Surrogate-model predictions

Crystal, Functional, Remark, Interface separation energy [J/m^2]
HoTe(100) on top of PbBrF(001), ML-estimated r²SCAN+rVV10, this method failed a lab check: work of separation, 0.65
TaGe2(10-10) on top of trigonal SiO2(10-11), ML-estimated r²SCAN+rVV10, this method failed a lab check: work of separation, 2.4